| crystal | symmetry | system | method | remark | result |
|---|---|---|---|---|---|
| a-SiO₂/ZrO_x/a-HfO₂ (3.6×10¹⁴ Zr atoms/cm² in the interlayer) | - | - | ML-DFT-r2SCAN | a learned potential made the glass; this method failed a lab check; the HfO2 is largely crystalline | ΔVt -0.09 V |
| In₀.₅Ga₀.₅As₀.₉₃₇₅P₀.₀₆₂₅–Ge₀.₇₁₈₇₅Si₀.₂₈₁₂₅ heterointerface, strained to Si₀.₉₀₆₂₅Ge₀.₀₉₃₇₅ (001) | - | - | ML-HSE06 + spin-orbit coupling | this method failed a lab check | barrier height for electrons going from In₀.₅Ga₀.₅As₀.₉₃₇₅P₀.₀₆₂₅ to Si₀.₂₈₁₂₅Ge₀.₇₁₈₇₅ 0.2 eV |
| Y₂In/AlN(0001) stack | - | - | ML-r2SCAN with HSE06 band edges | this method failed a lab check | Schottky barrier Φ_n 2.4 eV |
| AgPS₄ | P1̄, triclinic | - | ML-r2SCAN+rVV10 | - | hole eff. mass 1.5 m0 |
| LaScO₃–BaGe₀.₂₅Ti₀.₇₅O₃ heterointerface, strained to BaZrO₃ (001) | - | - | an ML model of a dielectric-dependent hybrid + spin-orbit coupling | this method failed a lab check | barrier height for electrons going from LaScO₃ to BaTi₀.₇₅Ge₀.₂₅O₃ -2.7 eV |
| Mn5HgBr10Cl2 | P-6 | - | ML-DFT-r2SCAN | - | E_form -1.2 eV/atom |
| BiSc(BO₃)₂ | R3̄, rhombohedral | N on the O site, in the growth limit that most favours this defect | ML-r2SCAN with HSE06 band edges | further charges may be stable | formation energy ΔE_f with the Fermi level at the center of the bandgap 2.5 eV |
| F4̄3m AlSb(110)/Pm3̄m BaSnO₃(100) interface | - | - | ML-r2SCAN+rVV10 with HSE06 band edges | - | barrier height for holes going from AlSb to BaSnO₃ 2.9 eV |
| amorphous TiO₂/Y₂O₃-doped SiO₂ (7.1 mol% TiO₂ and 2 mol% Y₂O₃) | - | - | an ML model of a learned potential | - | specific mass 2.3 g/cm³ |
| TiZn₁₂CoNi₄₇Rh₃ | Amm2, orthorhombic | - | ML-DFT-r2SCAN | - | ω_p 3.4 eV |
| Zn₃MoO₆ | Pa3̄, cubic | neutral Zn-site vacancy, μ_Zn at the Zn-rich limit | ML-DFT-r2SCAN | - | formation enthalpy 5.3 eV |
| MgAg/β-Ga₂O₃(2̄01) stack | - | - | ML-DFT-r2SCAN | - | interface energy -3.1 J/m^2 |
| Hg₂(YS₃)(SH) | Pbca, orthorhombic | - | ML-DFT-r2SCAN | without LO-TO splitting | highest phonon wavenumber at q = 0 (without LO–TO splitting) 2330 1/cm |
| KHTeOF₄ | Pmc2₁, orthorhombic | - | ML-DFT-HSE06 | - | estimated electronic band gap 6.8 eV |
| BaAl₂Fe₃Pd₃Pt | P3̄1m, trigonal | - | ML-DFT-r2SCAN | - | E_form -0.5 eV/atom |
| Mn | Im-3m | dilute Bi solute | ML-DFT-r2SCAN | - | solution enthalpy referenced to the pure solute element 1.2 eV |